# A fitted model's guesses for possibly hypothetical materials (not simulated directly)

bilayer ScCl3 was studied in ML-r2SCAN+rVV10 (remark: this method failed a lab check), where its W_sep equals 0.16 J m-2.
bilayer LuHCl was studied in ML-r2SCAN+rVV10 (remark: this method failed a lab check), where its W_sep equals 0.24 J m-2.
Within ML-r2SCAN+rVV10, a stack of two TiOCl monolayers (remark: this method failed a lab check) is found to have a W_sep of 0.22 J m-2.
Within ML-r2SCAN+rVV10, bilayer Ta3IrS8 (remark: this method failed a lab check) is found to have a W_sep of 0.34 J m-2.
Within ML-r2SCAN+rVV10, a stack of two AgTlP2S6 monolayers (remark: this method failed a lab check) is found to have a W_sep of 0.26 J m-2.
a stack of two FeI2 monolayers was studied in ML-r2SCAN+rVV10 (remark: this method failed a lab check), where its W_sep equals 0.22 J m-2.
Within ML-r2SCAN+rVV10, a stack of two TaNi2S2 monolayers (remark: this method failed a lab check) is found to have a W_sep of 0.38 J m-2.
bilayer HfNI (group 59) was studied in ML-r2SCAN+rVV10 (remark: this method failed a lab check), where its W_sep equals 0.28 J m-2.
a stack of two LaHBr2 monolayers was studied in ML-r2SCAN+rVV10 (remark: this method failed a lab check), where its W_sep equals 0.21 J m-2.
a stack of two NbNiTe5 monolayers was studied in ML-r2SCAN+rVV10 (remark: this method failed a lab check), where its W_sep equals 0.35 J m-2.
a stack of two Ta3SeBr7 monolayers was studied in ML-r2SCAN+rVV10 (remark: this method failed a lab check), where its W_sep equals 0.25 J m-2.
a stack of two NaIO3 monolayers was studied in ML-r2SCAN+rVV10 (remark: this method failed a lab check), where its W_sep equals 0.56 J m-2.